SrCa2O3 (P-3m1), N on O's site, in the growth that favours it most | ML-r2SCAN with HSE06 band edges (remark: further charges may be stable) | defect formation energy E^f for a mid-gap Fermi level 1.12 eV
CdSe3Zn2 (No. 9), Na_Zn, growth conditions giving the lowest defect formation energy | ML-r2SCAN with HSE06 band edges (remark: further charges may be stable) | defect formation energy E^f for a mid-gap Fermi level 0.61 eV
SrAs4 (P41212) | ML-r2SCAN+rVV10 | m_e* 0.96 m₀
Mg4STe3 (No. 31), Li_Mg | ML-r2SCAN+rVV10 with HSE06 band edges (remark: further charges may be stable) | trap level E_t − E_v (0/-) 0.86 eV